Estimates, from a fitted model

ML-estimated lattice constant c [Å]
tetragonal SrCdAsF [P4/nmm] is 9.31
La3Cr(ClO2)3 [P63/m] is 6.46
Sm0.08Ru0.92 [P63/mmc] is 5.85
SmCoSbO [P4/nmm] is 8.80
hexagonal ordered Al0.5Ga4.5Mo2 [P6_3/mmc] is 8.72
hexagonal NdCd3Pt2 [P6/mmm] is 3.902
hexagonal Ga3B4Au9 [P-62c] is 8.83
Ti0.94Hf0.06Fe6Ge6 [P6/mmm] is 7.87
tetragonal Si2CaMn2 [I4/mmm] is 10.04
Dy6TbTe2 [P-62m] is 6.69
Hf2ZnOs5Si2 [P4/mbm] is 3.908
VRhAs [P4/nmm] is 4.780
rhombohedral Sr3AsB3O9 [R-3] is 9.39
RbNi0.25Zn0.75V3O9 [R3] is 8.76
hexagonal SmAu0.7Os0.3Sb [P6_3/mmc] is 7.60
tetragonal Lu0.9Yb0.1BrO [P4/nmm] is 11.46
rhombohedral KRu2O6 [R-3] is 8.59
tetragonal MnInGaSe4 [I-42m] is 11.33
LaIr4O4 [P42/n] is 5.62
trigonal Cs2NbI6 [P-3m1] is 10.08
Ta5Ge2.55Si0.45 [I4/mcm] is 6.61
tetragonal HoPS4 [I4_1/acd] is 12.83
rhombohedral AlFeF6 [R-3c] is 16.28
Cs2SnI2Cl4 [I4/mmm] is 10.98
Na2RhF6 [P-3m1] is 5.91
tetragonal NdNi2Ga2C [I4/mmm] is 10.92
tetragonal Li2Zn0.5Hg0.5SnSe4 [I-4] is 11.82
BaMg3 [P63cm] is 9.03
tetragonal Sr0.4Zn0.6MoO4 [I4_1/a] is 11.42
trigonal EuCd2Bi2 [P-3m1] is 7.94
tetragonal NZr0.04Si1.96 [I4/mmm] is 8.77
MnPt2.68Pd2.32P [P4/mmm] is 6.71